lithium barium protactinium oxide (Li2BaPa2O7) (I4/mmm); ML-r2SCAN; effective mass of electrons: 19 m₀
InGa7Sb2As6 (Cm); ML-r2SCAN; static relative permittivity: 15
4H-CdBr2(0001) [4H polytype]/cubic strontium chloride (111); ML-r2SCAN+rVV10 with HSE06 band edges; VBO (CdBr2 − SrCl2): 0.1 eV
aluminum hafnium nitride (AlHf4N3) (P63/mmc), neutral nitrogen vacancy, under nitrogen-rich conditions; ML-r2SCAN; defect formation energy: 3.6 eV
titanium(0001) deposited on yttrium orthoaluminate (100); ML-r2SCAN+rVV10 (remark: this method failed a lab check); work of separation: 2.4 J m⁻²
Ba2SrAs2S6 (Cc); ML-r2SCAN (remark: without LO-TO splitting); highest-frequency Γ mode without LO–TO splitting: 373 1/cm
CuS (Fm-3m), (210) surface; ML-r2SCAN; γ_surf: 0.5 J m⁻²
barium titanium oxide (Ba2Ti7O16) (R-3), barium vacancy migration, ion charge: 2, path: the easiest; ML-HSE06 on a learned potential's paths; migration barrier Em: 1.4 eV
Ti (titanium) (P63/mmc), isolated Nb impurity; ML-r2SCAN; heat of solution with respect to the pure elemental solute: 0.4 eV
fcc aluminum(111) on orthorhombic InSbS3(001); ML-r2SCAN+rVV10 with HSE06 band edges (remark: this method failed a lab check); n-type barrier height: 0.3 eV
Sm2MnGa6 (Fm-3m); ML-r2SCAN, quasi-harmonic to first order; r²SCAN orientation-averaged coefficient of linear thermal expansion at 300 K: 15 ppm/°C
amorphous Ti68Si18Zn14 oxide; ML-r2SCAN (remark: a learned potential made the glass); DC dielectric constant: 20